Estimated by a model fitted to DFT

| compound | functional | remark | work of separation W_sep [J/m^2] |
|---|---|---|---|
| hexagonal BaAg5(0001)/hexagonal Mg(0001) stack | ML-predicted r2SCAN+rVV10 | - | 1.75 |
| hexagonal LaZn5(0001)/rhombohedral LaAlO3(10-11) stack | ML-predicted r2SCAN+rVV10 | this method failed a lab check: work of separation | 1.29 |
| Ca(111)/TaN-terminated Ta2N(11−21) interface | ML-predicted r2SCAN+rVV10 | this method has passed no lab check, and failed one on pairs that react | 1.99 |
| cubic TlCl(110)/orthorhombic YScO3(100) stack | ML-predicted r2SCAN+rVV10 | - | 0.93 |
| orthorhombic GeS(001)/trigonal CaMg2As2(0001) stack | ML-predicted r2SCAN+rVV10 | - | 0.43 |
| tetragonal In(001)/cubic CoSi(100) stack | ML-predicted r2SCAN+rVV10 | - | 1.89 |
| cubic Ge(110)/trigonal HfS2(0001) stack | ML-predicted r2SCAN+rVV10 | - | 0.28 |
| hexagonal Sc5Ge3(10-11)/monoclinic HfTe3(001) stack | ML-predicted r2SCAN+rVV10 | - | 1.47 |
| Ta(110)/ZrSi(210) interface | ML-predicted r2SCAN+rVV10 | this method has passed no lab check, and failed one on pairs that react | 3.74 |
| R-3m Bi(01-15) on P-3m1 Er2O2Se(0001) | ML-predicted r2SCAN+rVV10 | this method failed a lab check: work of separation | 0.36 |
| cubic BaNbO3(100)/cubic PrPt2(110) stack | ML-predicted r2SCAN+rVV10 | - | 2.09 |
| tetragonal ZrO2(001)/tetragonal ZnP2(001) stack | ML-predicted r2SCAN+rVV10 | - | 0.76 |
| cubic NiAl(110)/cubic KMgF3(100) stack | ML-predicted r2SCAN+rVV10 | this method failed a lab check: work of separation | 0.56 |
| Pm-3m LaZn(110) on P6/mmm SrPd5(0001) | ML-predicted r2SCAN+rVV10 | - | 3.75 |
| Co(0001)/NiGe(111) interface | ML-predicted r2SCAN+rVV10 | this method has passed no lab check, and failed one on pairs that react | 3.4 |
| cubic HoRh(110)/cubic SrHg(111) stack | ML-predicted r2SCAN+rVV10 | - | 1.79 |